# Approximate values from a learned model (not first-principles results)

Na6PdF8 in P-6 | ML-r2SCAN | heat of formation -2.64 eV/atom
Zr5ScCrAgRu in P4/mmm | ML-r2SCAN | heat of formation -0.13 eV/atom
Sr2Ge4Sn3Si in P-4m2 | ML-r2SCAN | heat of formation -0.21 eV/atom
ZnSH in P1 | ML-r²SCAN+U | heat of formation -0.56 eV/atom
ZrHg2Se2S6 in R3 | ML-r2SCAN | heat of formation -0.46 eV/atom
TmPSe3 in P212121 | ML-r²SCAN+rVV10 | heat of formation -1.09 eV/atom
Ti3Ga3Al in P-6 | ML-r2SCAN | heat of formation -0.48 eV/atom
NaAl5Sb5I in Pmn21 | ML-r²SCAN+rVV10 | heat of formation -0.37 eV/atom